- SrY2Si3O10 (space group P-1, triclinic), substitutional iridium on the yttrium site, growth conditions giving the lowest defect formation energy: ML-r2SCAN with HSE06 band edges (remark: further charges may be stable) formation energy with Fermi level in mid gap 1.48 eV
- a-Al2O3-SrO-Nb2O5-BaO (molar ratio 29.7:39.1:15.2:15.9): ML-r2SCAN+rVV10 (remark: a learned potential made the glass) Young's modulus 71 GPa
- Ca2RuZn2 (space group Immm), Ru and Ca on each other's sites, charge: 0: ML-r2SCAN meta-GGA energy to exchange two nearby atoms 2.83 eV
- Cl in Al at 450 K: ML-r2SCAN meta-GGA free energy of segregation to grain boundaries -1.41 eV
- cubic GaAs (100) on top of Er2OS2 (001) [P4/nmm]: ML-r2SCAN+rVV10 (remark: this method failed a lab check) work of separation 0.63 J/m²
- AlSb electrode on amorphous SiO2: ML-r2SCAN meta-GGA (remark: a learned potential made the glass; this method failed a lab check) effective work function 3.83 eV
- KBa2TaO5 (space group Immm): ML-r2SCAN meta-GGA mean electron effective mass 0.98 m_e
- BaTiO3 (space group R3m), interstitial Ni: an ML model of the study of a defect (r2SCAN, against HSE06's band edges) (remark: further charges may be stable) defect's formation energy in mid-gap, under the growth that favours it 2.35 eV
- junction between AlxGa1−xP (x = 0.5625) and In0.125Al0.125Ga0.75P, strained to GaP (110): ML-HSE06 with spin–orbit coupling (remark: this method failed a lab check) electron barrier from the first layer into the second 0.17 eV
- Ag15Pd2As15O32 (space group P2/m, monoclinic): ML-r2SCAN meta-GGA shear modulus 12.6 GPa
- HfRh/InGaAs2 (110) metal-semiconductor junction: ML-r2SCAN with HSE06 band edges (remark: this method failed a lab check) electron barrier -0.15 eV
- a-SnO2-Al2O3-Sc2O3 (molar ratio 85.7:9.1:5.1): ML-r2SCAN+rVV10 (remark: a learned potential made the glass) density 6.00 g/cm³